Surrogate-model predictions

At the ML-predicted DFT-HSE06 level, the complex formed by an interstitial vanadium atom and Y substituting for Si in α-quartz SiO2 (No. 154) (remark: shallow levels aren't counted) shows a (2+/+) thermodynamic transition level above the valence band edge of 0.52 eV. At the estimated HSE06 level, interstitial H paired with an extra, interstitial Ni atom in ferroelectric orthorhombic HfO2 (remark: shallow levels aren't counted) shows a position of the +3/+2 level above the VBM of 2.26 eV.